Properties predicted by machine learning for possibly hypothetical materials (not simulated directly).

| formula | theory | remark | valence offset (film less substrate) [eV] |
|---|---|---|---|
| ScNbO4(010) covered by ZnWO4(010) | ML-r²SCAN+rVV10 with HSE06 band edges | - | -0.13 |
| BeTe(110) covered by LiF(100) | ML-r²SCAN+rVV10 with HSE06 band edges | - | -4.98 |
| orthorhombic CsPbBr3(010) covered by cubic PbTiO3(100) | ML-r²SCAN+rVV10 with HSE06 band edges | - | -1.44 |
| Ba2ZnAs2(110) covered by InAs(110) | ML-r²SCAN+rVV10 with HSE06 band edges | - | -0.53 |
| Gd2O3(110) covered by LaYO3(100) | ML-r²SCAN+rVV10 with HSE06 band edges | 4f levels left out | -0.08 |
| Sb2Se3(100) covered by Cu2HgSiTe4(110) | ML-r²SCAN+rVV10 with HSE06 band edges | - | 0.73 |
| Zr3GeO8(001) covered by AlGa3N4(010) [wurtzite (11-20)] | ML-r²SCAN+rVV10 with HSE06 band edges | - | 1.71 |
| SrHfO3(010) covered by ThOS(001) | ML-r²SCAN+rVV10 with HSE06 band edges | - | 0.53 |
| trigonal Si3N4(10-10) covered by CaCN2(11-20) | ML-r²SCAN+rVV10 with HSE06 band edges | - | 0.21 |
| Sb2TeSe2(0001) covered by Ge3N4(10-10) | ML-r²SCAN+rVV10 with HSE06 band edges | - | -0.93 |
| Ta3N5(001) covered by MgSiN2(120) | ML-r²SCAN+rVV10 with HSE06 band edges | - | -0.27 |
| BaSnO3(100) covered by Bi12SiO20(100) | ML-r²SCAN+rVV10 with HSE06 band edges | - | 0.58 |
| PdSe2(001) covered by hexagonal CdSe(10-10) | ML-r²SCAN+rVV10 with HSE06 band edges | - | -0.79 |
| P-421m BaTe3(001) on Cmce Bi2TeO6(010) | ML-r²SCAN+rVV10 with HSE06 band edges | - | 1.93 |
| MgO(100) covered by Rb2TeCl6(110) | ML-r²SCAN+rVV10 with HSE06 band edges | - | -0.76 |
| In2Ge2O7(110) covered by SrZnO2(100) | ML-r²SCAN+rVV10 with HSE06 band edges | - | 2.10 |